Approximate values: calculated results with some random noise added.

Property: segregation energy E_seg from the bulk; system: the In dopant occupying Si site 1 in layer 1 of an amorphous Ti0.50(Si,Ge)0.50 contact to Si0.5Ge0.5 (2 Ge and 2 Si nearest neighbors, sample 7); approximate r2SCAN (VASP, relaxed, spin orbit: False) value: -0.53 eV.
Going by approximate HSE06+SOC, the segregation energy E_seg from the bulk for P for Si in plane 1 (site 3, with 2 Pt and 2 Si as neighbours) at a contact of amorphous Pt0.50Si0.50 on Si, sample 2 should be -0.99 eV.
We report the approximate HSE06+SOC segregation energy E_seg from the bulk for substitutional Sn on Si site 2 (1 Ti, 2 Ge and 2 Si neighbors) in plane 1 of the amorphous Ti0.33(Si,Ge)0.67/Si0.5Ge0.5 interface (sample 2) as 0.1 eV.
Approximate r2SCAN (Ansatz, on VASP's structure) segregation energy E_seg from the bulk for P_Si in the film at the a-Ti0.50Si0.50/Si interface (wide sample 7, site 23, coordination: 7 Ti, 2 Si): about -0.5 eV.
The approximate r2SCAN (Ansatz, on VASP's structure, k points: 4) data give the segregation energy E_seg from the bulk for Se for Si in plane 1 (site 1, with 4 Si as neighbours) at a contact of amorphous Pt0.50Si0.50 on Si, sample 1 as about -1.5 eV.
As for sample 4 of the contact of amorphous Ti0.33Si0.67 on silicon with Si replaced by B at plane 3, site 1 (4 Si neighbours), the segregation energy E_seg from the bulk with approximate r2SCAN (VASP, relaxed) comes out at -0.3 eV.
With exchange and correlation described by approximate HSE06 (VASP, unrelaxed, k points: 2), the segregation energy E_seg from the bulk for the Ge-site S impurity in the a-Ti0.62(Si,Ge)0.38 contact layer on Si0.5Ge0.5 (sample 4, site 6, coordination shell: 7 Ti, 2 Si) is about -2.45 eV.
If approximate HSE06+SOC is used for sample 14 of the contact of amorphous Ti0.50Si0.50 on silicon with Si replaced by Ga at plane 2, site 1 (4 Si neighbours), the resulting segregation energy E_seg from the bulk is -0.9 eV.
For the segregation energy E_seg from the bulk of C substituting for Ge in plane 1 at the interface of amorphous Ti0.33(Si,Ge)0.67 on Si0.5Ge0.5 (site 3, with 1 Ti, 2 Ge and 1 Si neighbors, sample 2), approximate HSE06+SOC yields 0.42 eV.
In this work, the segregation energy E_seg from the bulk for the Ga dopant occupying Si site 1 in layer 4 of an amorphous Ti0.50(Si,Ge)0.50 contact to Si0.5Ge0.5 (1 Ge and 3 Si nearest neighbors, sample 3) at the approximate HSE06+SOC level is about -0.47 eV.
